# Predictions of a model fitted to DFT for materials that may not exist (not calculations)

With ML-r2SCAN, quasi-harmonic to first order, we obtain for Sm2Ti2InHg2Pd9 [#225] an αV/3 at 300 K (r2SCAN) of 14.7 10⁻⁶/K.

With ML-r2SCAN, quasi-harmonic to first order, we obtain for CuTaTe3 [#10] an αV/3 at 300 K (r2SCAN) of 16.2 10⁻⁶/K.